crystal & space group & system & theory & surface energy γ [J m-2] \\
\hline
Co$_{2}$Rh intermetallic & P6$_{3}$/mmc & (0001) surface & ML-r2SCAN & 2.17 \\
MgMnNi4 & F-43m & (111) surface & ML-r2SCAN & 1.96 \\